Estimates, from a fitted model

# ML-estimated fundamental band gap [electron-volts]
AlBaRbS3: 4.12
SnS0.15Se0.85: 0.88
Co2O3Se2Sm2: 1.41
rubidium phosphide (Rb3P): 0.87
Li3Fe0.16Zn1.84SbO6: 3.13
Cs4CuBi2Cl12 (space group C2/m): 2.07
Li1.99Na0.01O: 7.24
Se4SnSr2: 1.85
Cd0.94Cu0.06Te (space group P63mc): 1.48
EuDy2Nb4Cd4O18: 3.29
CoSe3TlZr: 0.53
ZrCo0.95Ni0.05Sb: 0.86
Zn2NiO3: 3.45
FNaSeSr: 4.11
B2CaF12: 7.25
Sc1.8Fe0.2O3: 3.61